Surrogate-model predictions

{"compound": "zinc-blende GaAs", "space_group": "F-43m", "system": "Al on Ga's site next to Cu on Ga's site", "method": "ML-estimated hybrid DFT (HSE06)", "binding energy (positive if they attract) (Al_Ga(0) + Cu_Ga(0) → Al_Ga–Cu_Ga(0)) [eV]": 0}
{"compound": "Si-I", "system": "defect pair of substitutional Ga and substitutional Ag (GaSi–AgSi)", "method": "estimated hybrid DFT (HSE06)", "remark": "shallow levels aren't counted", "transition level below conduction band (+1/0) [eV]": 1.02}
{"compound": "θ-Al2O3", "space_group": "C2/m", "system": "Ta on Al's site next to Zr on Al's site", "method": "ML-hybrid DFT (HSE06)", "binding energy (positive if they attract) (Ta_Al(0) + Zr_Al(0) → Ta_Al–Zr_Al(0)) [eV]": 1.13}
{"compound": "wurtzite GaN", "space_group": "P63mc", "system": "C on N's site next to Y on Ga's site", "method": "ML-estimated hybrid DFT (HSE06)", "binding energy (positive if they attract) (between neutral defects) [eV]": 0.18}